Surrogate-model predictions

* anatase (TiO₂), Fe-Si pair (Feᵢ–Si_Ti): estimated HSE06 hybrid DFT pairing energy (Si_Ti[0] + Feᵢ[2+] ⇌ (Si_Ti-Feᵢ)[2+], isolated defects minus complex) 0.38 eV
* HfZrO₄ (space group Pc), Li-Ba pair (Liᵢ–Ba_Hf), an ordered alloy: ML-predicted HSE06 hybrid DFT pairing energy (Ba_Hf[2−] + Liᵢ[+] ⇌ (Ba_Hf-Liᵢ)[−], isolated defects minus complex) 0.55 eV
* ZrO2 (space group P42/nmc), Sr migration by the vacancy mechanism, tetragonal, on Zr's site, paired with a vacancy of Zr, charge -6: ML-predicted r2SCAN meta-GGA migration barrier 3.12 eV
* rutile GeO2 (space group P42/mnm), Fe on Ge's site next to N on O's site: ML-HSE06 hybrid DFT pairing energy (Fe_Ge[+] + N_O[4+] ⇌ (Fe_Ge-N_O)[5+], isolated defects minus complex) 0.8 eV
* 2H-WSe₂, K-Ag pair (Kᵢ–Ag_W): ML-estimated HSE06 hybrid DFT pairing energy (Fermi energy at the valence band edge, isolated defects minus complex) 0.15 eV
* ZrN (space group Fm-3m), Ge migration by the vacancy mechanism, rock-salt, on Zr's site, paired with a vacancy of Zr: ML-r2SCAN meta-GGA migration barrier 3.19 eV
* tetragonal SrTiO₃, Si-Mn pair (Si_Ti–Mn_Sr): estimated HSE06 hybrid DFT pairing energy (neutral pair from neutral constituents, isolated defects minus complex) -0.07 eV
* α-Al2O3 (space group R-3c), As on Al's site next to Ge on Al's site: ML-predicted HSE06 hybrid DFT pairing energy (As_Al[2−] + Ge_Al[3−] ⇌ (As_Al-Ge_Al)[5−], isolated defects minus complex) -0.59 eV
* ZnS (space group F4̄3m), diffusion of interstitial Ti, zinc-blende, charge state +1: estimated r2SCAN meta-GGA migration barrier 1.36 eV
* AlN, Cl-As pair (Clᵢ–As_N): ML-HSE06 hybrid DFT (remark: shallow levels aren't counted) transition level ε(2+/3+) measured from the VBM 0.37 eV
* bixbyite In₂O₃, Ti-Ca pair (Ti_In–Ca_In): surrogate HSE06 hybrid DFT (remark: shallow levels aren't counted) transition level ε(0/+) measured from the VBM 0.37 eV
* rhombohedral LaAlO₃ (space group R3̄c), P-F pair (P_La–F_O): estimated HSE06 hybrid DFT (remark: shallow levels aren't counted) transition level ε(−/+) measured from the VBM 3.99 eV
* beta-Si₃N₄ (space group P6₃/m), C-Li pair (Cᵢ–Li_Si): ML-HSE06 hybrid DFT pairing energy (Li_Si[−] + Cᵢ[+] ⇌ (Li_Si-Cᵢ)[0], isolated defects minus complex) 4.06 eV
* Si, Zn-In pair (Zn_Si–In_Si): ML-HSE06 hybrid DFT (remark: shallow levels aren't counted) transition level ε(−/0) measured from the VBM 0.51 eV
* SiC (space group P6₃mc), diffusion of interstitial Mn, 4H, charge state +3: estimated HSE06 hybrid DFT migration barrier 2.96 eV
* GaAs, Li-Y pair (Liᵢ–Y_Ga): ML-HSE06 hybrid DFT pairing energy (Fermi energy at the valence band edge, isolated defects minus complex) 0.1 eV